Estimated by a model fitted to DFT

The nearest-neighbour pair of one Mo atom in place of a host Hf atom and an extra Li atom between lattice sites in m-HfO2 was studied in surrogate HSE06 (remark: shallow levels aren't counted), where its transition level above valence band (+2/+1) equals 3.01 eV.

The first-neighbour pair formed by Cl on the N sublattice and F at an interstitial site in orthorhombic Si2N2O was studied in ML-estimated HSE06 (remark: shallow levels aren't counted), where its transition level for -1/-2 relative to the VBM equals 6.29 eV.

Within surrogate HSE06, Fe on Si's site next to Sn on C's site in 4H-SiC (remark: shallow levels aren't counted) is found to have a transition level below conduction band (+2/+1) of 2.8 eV.

Within ML-estimated HSE06, an extra, interstitial Li atom beside substitutional Br on the O sublattice in α-Al2O3 [R-3c] (remark: shallow levels aren't counted) is found to have an energy of the +2/0 transition above the valence band top of 6.78 eV.